Compound, Symmetry, Theory, P-wave velocity VP [km s⁻¹]
SrCaZn8Pt2, C2/m, ML-r2SCAN, 3.70